Approximate values from a learned model for possibly hypothetical materials.

crystal & space group & case & functional & remark & result \\
\hline
holmium orthoferrite & #62 & (121) slab & ML-RPBE & - & RPBE adsorption energy of H -0.75 eV \\
K5InS4 & #61 & - & ML-r2SCAN+rVV10 & - & electron effective mass 0.38 m0 \\
a-Sn-Al-In-O (cation ratio Sn:Al:In = 53:27:20) & - & - & ML-r²SCAN & a learned potential made the glass & low-frequency dielectric constant 13.6 \\
Y6Al2Ni12Ge9Rh & #63 & - & ML-r²SCAN & - & K0 135 GPa \\